HfGe [Pnma] by ML-r2SCAN => orientation-averaged linear expansion coefficient α(300 K) 9.1 10⁻⁶/K
Au<sub>4</sub>ZrP<sub>2</sub> [P4<sub>2</sub>/mnm] by ML-r2SCAN, quasi-harmonic to first order => direction-averaged linear expansion coefficient α<sub>L</sub>(300 K) computed with the r2SCAN functional 15.5 10⁻⁶/K
SnSbTe [P2<sub>1</sub>3] by ML-r2SCAN => orientation-averaged linear expansion coefficient α(300 K) 14.8 10⁻⁶/K
Hf3Ti6Sn4Mo [P63mc] by ML-r2SCAN, quasi-harmonic to first order => direction-averaged linear expansion coefficient α<sub>L</sub>(300 K) computed with the r2SCAN functional 8.7 10⁻⁶/K
Fe<sub>8</sub>ScB<sub>4</sub>C [Immm] by ML-r2SCAN => orientation-averaged linear expansion coefficient α(300 K) 7.9 10⁻⁶/K
H [P-42<sub>1</sub>m] by ML-r2SCAN => orientation-averaged linear expansion coefficient α(300 K) 16.4 10⁻⁶/K
TaUNaC<sub>8</sub> [C2/m] by ML-r2SCAN => orientation-averaged linear expansion coefficient α(300 K) 11.1 10⁻⁶/K
PaRb<sub>2</sub>Te<sub>3</sub>O<sub>12</sub> [R-3m] by ML-r2SCAN, quasi-harmonic to first order => direction-averaged linear expansion coefficient α<sub>L</sub>(300 K) computed with the r2SCAN functional 9.2 10⁻⁶/K
YAuSb [Immm] by ML-r2SCAN+rVV10 => orientation-averaged linear expansion coefficient α(300 K) 13.5 10⁻⁶/K
Ga<sub>3</sub>Ir<sub>2</sub>Sc<sub>3</sub> [P-62m] by ML-r2SCAN, quasi-harmonic to first order => direction-averaged linear expansion coefficient α<sub>L</sub>(300 K) computed with the r2SCAN functional 11.9 10⁻⁶/K
AlTa<sub>7</sub>Ca<sub>8</sub>N<sub>15</sub> [P-62m] by ML-r2SCAN, quasi-harmonic to first order => direction-averaged linear expansion coefficient α<sub>L</sub>(300 K) computed with the r2SCAN functional 7.7 10⁻⁶/K
TaScO<sub>4</sub> [I4<sub>1</sub>/amd] by ML-r2SCAN => orientation-averaged linear expansion coefficient α(300 K) 5.6 10⁻⁶/K